Surrogate-model predictions

## hexagonal CdS(10-10)/Nd2O2S(0001) junction
ML-predicted r2SCAN+rVV10 results
work of separation (WoS): 0.9 J/m^2

## Pm-3m ThTe(110) on Immm CsO(011)
ML-predicted r2SCAN+rVV10 results
remark: this method failed a lab check: work of separation
work of separation (WoS): 0.3 J/m^2

## Cmcm TiSi2(010) on Fm-3m Pt(111)
ML-predicted r2SCAN+rVV10 results
work of separation (WoS): 4.8 J/m^2

## NbSe2(0001)/BAs(111)B junction
ML-predicted r2SCAN+rVV10 results
remark: this method failed a lab check: work of separation
work of separation (WoS): 1.2 J/m^2

## MoB2(10-14)/TiSi2(001) [Cmcm] junction
ML-predicted r2SCAN+rVV10 results
work of separation (WoS): 2.9 J/m^2

## Zr2Se(010)/ZnCl2(100) junction
ML-predicted r2SCAN+rVV10 results
remark: this method failed a lab check: work of separation
work of separation (WoS): 1.6 J/m^2

## Ti5Si4(101)/BaS3(001) junction
ML-predicted r2SCAN+rVV10 results
remark: this method failed a lab check: work of separation
work of separation (WoS): 3 J/m^2

## Zn(0001)/tugarinovite-type WO2(111) interface
ML-predicted r2SCAN+rVV10 results
remark: this method has passed no lab check, and failed one on pairs that react
interfacial cleavage energy: 0.9 J/m^2

## P63/mmc Ta3AlC2(0001) on Fm-3m K2Pt(110)
ML-predicted r2SCAN+rVV10 results
remark: this method failed a lab check: work of separation
work of separation (WoS): 2 J/m^2

## P63/mmc NiSb(10-10) on P63/mmc VP(10-10)
ML-predicted r2SCAN+rVV10 results
work of separation (WoS): 1.2 J/m^2

## TiTe2(0001)/SrGa4(101) junction
ML-predicted r2SCAN+rVV10 results
work of separation (WoS): 0.9 J/m^2

## FeNi3(100)/HfW2(100) junction
ML-predicted r2SCAN+rVV10 results
work of separation (WoS): 5.1 J/m^2

## YScO3(001)/BaSiN2(010) junction
ML-predicted r2SCAN+rVV10 results
work of separation (WoS): 0.5 J/m^2

## Pt3Si(10-1)/Be(0001) junction
ML-predicted r2SCAN+rVV10 results
work of separation (WoS): 3.3 J/m^2

## VB(010)/TaNi3(100) junction
ML-predicted r2SCAN+rVV10 results
work of separation (WoS): 5.3 J/m^2

## Im-3m W(111) on P-3m1 NiTe2(0001)
ML-predicted r2SCAN+rVV10 results
work of separation (WoS): 2.5 J/m^2

## Hf3Si2(100)/SrO(100) junction
ML-predicted r2SCAN+rVV10 results
remark: this method failed a lab check: work of separation
work of separation (WoS): 2 J/m^2

## Zr3Al3C5(0001)/BaSnO3(100) junction
ML-predicted r2SCAN+rVV10 results
remark: this method failed a lab check: work of separation
work of separation (WoS): 3.2 J/m^2

## Fm-3m TiN(100) on P63/mmc MoTe2(0001)
ML-predicted r2SCAN+rVV10 results
remark: this method failed a lab check: work of separation
work of separation (WoS): 0.7 J/m^2

## ZrMo2(110)/Pd7Se2(001) junction
ML-predicted r2SCAN+rVV10 results
work of separation (WoS): 4.5 J/m^2

## PtO2(110)/RbI(100) junction
ML-predicted r2SCAN+rVV10 results
work of separation (WoS): 0.7 J/m^2

## RhSi(100)/BAs(100) junction
ML-predicted r2SCAN+rVV10 results
remark: this method failed a lab check: work of separation
work of separation (WoS): 1.8 J/m^2

## ilmenite-type CaSnO3(0001)/NaScO2(0001) junction
ML-predicted r2SCAN+rVV10 results
work of separation (WoS): 1.9 J/m^2

## I4/m Ta4N5(001) on Im-3m Nb(110)
ML-predicted r2SCAN+rVV10 results
work of separation (WoS): 3.9 J/m^2

## RuAl(100)/BaCu2Se2(100) junction
ML-predicted r2SCAN+rVV10 results
remark: this method failed a lab check: work of separation
work of separation (WoS): 3.1 J/m^2

## TaON(11-1)/CdZnTe2(100) [zincblende (110)] junction
ML-predicted r2SCAN+rVV10 results
work of separation (WoS): 0.4 J/m^2

## V3B4(001)/BaO2(110) junction
ML-predicted r2SCAN+rVV10 results
remark: this method failed a lab check: work of separation
work of separation (WoS): 4.1 J/m^2

## BaNb4O6(001)/NbFeSb(100) junction
ML-predicted r2SCAN+rVV10 results
remark: this method failed a lab check: work of separation
work of separation (WoS): 1.7 J/m^2

## CoGe(001)/Sc3InN(110) junction
ML-predicted r2SCAN+rVV10 results
work of separation (WoS): 3.4 J/m^2

## CaTe(100)/InAs(100) junction
ML-predicted r2SCAN+rVV10 results
work of separation (WoS): 0.8 J/m^2

## Ce(001)/Zr-terminated 211 MAX-type Zr2SnC(0001) interface
ML-predicted r2SCAN+rVV10 results
remark: this method has passed no lab check, and failed one on pairs that react
interfacial cleavage energy: 2.6 J/m^2

## FeSi(110)/BaPbO3(121) junction
ML-predicted r2SCAN+rVV10 results
work of separation (WoS): 3.5 J/m^2